## SrMn(BO$_3$)$_2$ in R-3
ML-r²SCAN+U and HSE06 results
ε(0): 10